Estimated by a model fitted to DFT

When the S_Si substitutional defect as a nearest neighbour of the As-on-Si substitution in 4H-SiC is calculated with surrogate HSE06, the binding energy (positive if they attract) (As_Si(+1) + S_Si(+2) → As_Si–S_Si(+3)) is -0.97 eV.
We ran ML-HSE06 on Al on Ge's site next to Zn on Ge's site in diamond-cubic Ge (Fd-3m) (remark: shallow levels aren't counted) and found that its -2/-3 thermodynamic level (from VBM) is 0.52 eV.
When the Ti-on-Al substitution adjacent to C on the O sublattice in θ-Al2O3 is calculated with ML-HSE06, the defect-pair binding energy for C_O(+3) + Ti_Al(+1) → C_O–Ti_Al(+4) is -1.38 eV.
We ran ML-HSE06 on the N_O-N_i pair in baddeleyite (ZrO2) (remark: shallow levels aren't counted) and found that its transition level above valence band (+2/+1) is 2.12 eV.